Estimates for ideal, clean interfaces

| Compound | Method | Remark | Work of separation per unit area [J m⁻²] |
|---|---|---|---|
| Co₂FeAl(100) [Fm-3m]/BaAgP(10-10) [P6₃/mmc] | surrogate r²SCAN+rVV10 | this method failed a lab check: work of separation | 2.26 |
| CoSn(10-10) [P6/mmm]/ZnGa₂S₄(100) [I-4] | surrogate r²SCAN+rVV10 | this method failed a lab check: work of separation | 1.11 |
| Fm-3m Pt(100) on Pnma Na2S5(110) | surrogate r²SCAN+rVV10 | this method failed a lab check: work of separation | 1.79 |
| Nb₆C₅(021) [C2/m]/Re(0001) [P6₃/mmc] | surrogate r²SCAN+rVV10 | - | 4.21 |